Surrogate-model predictions for known or invented materials (not calculations).

Si0.09375Ge0.90625/Si0.9375Sn0.0625 on Si0.75Ge0.25(001) / ML-HSE06 with spin–orbit coupling (remark: this method failed a lab check) / hole barrier from the first layer into the second: 0.70 eV